Surrogate-model predictions

compound & symmetry & system & theory & result \\
\hline
hafnon, HfSiO4 & - & Ta_Hf-Ti_Hf complex & ML-estimated HSE06 & binding energy (positive if they attract) (Ta_Hf(+1) + Ti_Hf(0) → Ta_Hf–Ti_Hf(+1)) -0.01 eV \\
h-BN & P63/mmc & C occupying one N site adjacent to Mg substituting for B & ML-HSE06 & binding energy (attraction positive) for C_N(0) + Mg_B(0) → C_N–Mg_B(0) 1.25 eV \\
diamond cubic Si & Fd-3m & Pd_Si substitutional defect paired with P on the Si sublattice at nearest-neighbour distance & ML-HSE06 & binding energy (positive if they attract) (P_Si(+1) + Pd_Si(0) → P_Si–Pd_Si(+1)) 0.54 eV \\
monoclinic ZrO2 & P21/c & La on Zr's site next to interstitial vanadium (V, which isn't a vacancy) & ML-HSE06 & complex binding energy (Fermi level at the host's own trapped hole's level, energy released on pairing) 0.1 eV \\
cubic GaP & - & complex of substitutional Br on the P sublattice and interstitial P & estimated HSE06 & charge-neutral pair binding energy 1.5 eV \\
2H-MoS2 & - & complex of Ga replacing a Mo atom and Na in place of one Mo atom & ML-HSE06 & binding energy (positive if they attract) (Ga_Mo(-1) + Na_Mo(-1) → Ga_Mo–Na_Mo(-2)) 0.66 eV \\
ZB GaAs & - & Na on Ga's site next to Ta on Ga's site & ML-HSE06 & fixed-charge binding energy (q = -1) 0.69 eV \\
wurtzite AlN & P63mc & single Ge atom replacing Al as a nearest neighbour of substitutional Fe on the Al site & ML-estimated HSE06 & binding energy with the Fermi level at the valence band's top -0.42 eV \\